# Learned estimates of DFT results for real and hypothetical materials (not simulated directly)

1. Al3Sc (111) coating on Mo-terminated MoC (0001) (tungsten carbide structure): ML-r2SCAN+rVV10 (remark: this method failed a lab check) work of separation 3.83 J/m²
2. Pb (111) coating on SiO2 (110) (rutile structure): ML-r2SCAN+rVV10 (remark: this method failed a lab check) work of separation 0.45 J/m²
3. TiAl(101) on GaN(11−20) (wurtzite structure): ML-r2SCAN+rVV10 (remark: this method failed a lab check) work of separation 2.72 J/m²
4. Ag (001) coating on CaMoO4 (001) (scheelite structure): ML-r2SCAN+rVV10 (remark: this method failed a lab check) work of separation 0.51 J/m²